Rough figures, taken from calculations and perturbed at random.

Next is the monolayer BiOI/In (101) interface, where approximate r²SCAN+rVV10 puts the unrelaxed work of separation W_sep at about 1.0 J/m².
For a system consisting of Al_Ge or Al_Si at the Si0.5Ge0.5/Ge(001) heterointerface (1.55×10¹⁴ per cm²) (remark: the alloy is an ordered stand-in), the approximate DFT (r2SCAN) dopant energy difference (Si0.5Ge0.5 interior minus Ge interior) is 0.23 eV.
The value we adopt for the approximate r²SCAN+rVV10 with HSE06 band edges hole barrier from Ba3As14 into MgWO4 of monoclinic MgWO4 (010) with a monoclinic Ba3As14 (001) overlayer is 1.88 eV.
Turning to the AlP0.9375As0.0625–In0.125Al0.3125Ga0.5625P heterointerface grown on GaP(001), the approximate HSE06 + spin-orbit coupling electron barrier from AlAs0.0625P0.9375 into In0.125Al0.3125Ga0.5625P amounts to about 0.07 eV.
With exchange and correlation described by approximate r²SCAN (VASP, relaxed), the shift in the Schottky barrier for electrons for Se for Si in plane 5 (site 1, with 4 Si as neighbours) at a contact of amorphous Ti0.50Si0.50 on Si, sample 23 is -0.6 eV.
Here the segregation energy from bulk GaAs for substitutional Sb on the As or P site at the In0.5Ga0.5P/GaAs(001) heterointerface (0.78×10¹⁴ per cm²) is given by approximate DFT (r2SCAN) as about 0.00 eV.
Note that the approximate DFT (r2SCAN) energy change on moving the impurity from bulk germanium to the interface for Br as an interstitial at the interface of Ge on Si(111) (1.95×10¹⁴ per cm²) (remark: another sort of site lies lower) is about 0.01 eV.
The entry for a vertical MgBr2/SnSe2 heterostructure of monolayers records the approximate r²SCAN+rVV10 with HSE06 band edges electron barrier from SnSe2 into MgBr2 as about 2.88 eV.
The approximate hybrid DFT (HSE06) prediction for the 2D migration barrier in the (0 0 1) plane of B(i) migration in hexagonal lanthanum oxide (P-3m1, trigonal, q=-1, unpaired electrons: 2) (remark: If the spin changes on the way, to 0 unpaired electrons, the barrier in r2SCAN could be as low as 1.32 eV; If the spin changes on the way, to 0 unpaired electrons, the barrier in HSE06 could be as low as 1.39 eV) is 1.69 eV.
The E_m (3D) obtained with approximate DFT (r2SCAN) for W migration by the interstitial mechanism in BAs (F-43m, zinc-blende, charge 0) (remark: In r2SCAN the search met a form with two or more host atoms on other elements' sites, 2.8 eV under the path's top) is 3.51 eV.
Approximate r²SCAN with hybrid band edges ΔE_v (barrier for holes from InSb into HfO2) for a-HfO2 deposited on InSb (remark: a learned potential made the glass; this method failed its lab check): about 2.57 eV.
At the approximate DFT (r2SCAN) level, the segregation energy from bulk Si0.75Ge0.25 for Pb incorporated on Ge or Si sites at the boundary between the Si0.75Ge0.25 layer and the underlying Si(110) (0.6×10¹⁴ per cm²) (remark: the alloy is an ordered stand-in) is -0.05 eV.
For the pairing energy (Sc(Al)^{×} + V(Al)^{•} -> (Sc(Al)-V(Al))^{•}, positive if bound) of a defect pair of a Sc dopant on an Al site and the Al vacancy in aluminum nitride (remark: Sc_Al–v_Al can rearrange into a lower defect; v_Al can rearrange into a lower defect), approximate DFT (r2SCAN) yields about 0.41 eV.
